Surrogate-model predictions

formula; method; work of separation [J/m²]
tetragonal Pd4S(001) on top of tetragonal Ir3Si(001); surrogate r2SCAN+rVV10; 4.43
P-3m1 MgBr2(0001) on P-3m1 CaI2(0001); surrogate r2SCAN+rVV10; 0.16